Does anyone have the ML-estimated band-gap energy of Dy2Zn2SiO7 handy?
It's 4.40 eV.

Does anyone have the ML-estimated band-gap energy of HfTe8.4Se3.6 handy?
It's 0.13 eV.

Does anyone have the ML-estimated band-gap energy of Zn1.42Cu0.58H3NO6 handy?
It's 3.18 eV.

Does anyone have the ML-estimated band-gap energy of CsSmGeS4 handy?
It's 3.57 eV.

Does anyone have the ML-estimated band-gap energy of Si4P4Ru0.2Os0.8 handy?
It's 1.85 eV.

Does anyone have the ML-estimated band-gap energy of Ni2SbSeBr5 handy?
It's 1.76 eV.

Does anyone have the ML-estimated band-gap energy of Li9Al17Sb6As14 handy?
It's 1.18 eV.

Does anyone have the ML-estimated band-gap energy of Cs0.5K0.5DyCaSe3 handy?
It's 3.17 eV.

Does anyone have the ML-estimated band-gap energy of BeTe0.85S0.15 handy?
It's 2.92 eV.

Does anyone have the ML-estimated band-gap energy of CdBe2Te3 handy?
It's 2.92 eV.

Does anyone have the ML-estimated band-gap energy of TlHg7S6Cl5 handy?
It's 1.74 eV.

Does anyone have the ML-estimated band-gap energy of SrCdTeO handy?
It's 2.27 eV.

Does anyone have the ML-estimated band-gap energy of Bi2Te0.87Se2.13 handy?
It's 0.47 eV.

Does anyone have the ML-estimated band-gap energy of BaTa2P2O11 handy?
It's 4.58 eV.

Does anyone have the ML-estimated band-gap energy of Ba4.96Pb0.04V3O12F handy?
It's 3.17 eV.

Does anyone have the ML-estimated band-gap energy of K6B2Te3I6Br18 handy?
It's 1.74 eV.